Machine-learning estimates, not calculations

Q: What does estimated r2SCAN give for Au in interstitial configuration [0] in Si2N2O (orthorhombic)?
A: The diffusion barrier is 0.53 eV.

Task: estimate the ML-estimated HSE06 result for the first-neighbour pair formed by Se at a site normally held by O and the Cd-on-Ga substitution in β-Ga2O3 (remark: shallow levels aren't counted).
Answer: thermodynamic charge transition level (+5/+3) from the valence band 0.88 eV

Task: estimate the ML-HSE06 result for the Na interstitial in the first coordination shell of the Ti_Ce substitutional defect in ceria (CeO2) (Fm-3m).
Answer: binding energy (positive if they attract) (Ti_Ce(0) + Na_i(+1) → Ti_Ce–Na_i(+1)) 0.54 eV

Q: What does estimated HSE06 give for the Mg_In-Na_In complex in zinc-blende InP?
A: The reaction energy gain for Mg_In(-1) + Na_In(0) + h⁺ → Mg_In–Na_In(0) is 0.36 eV.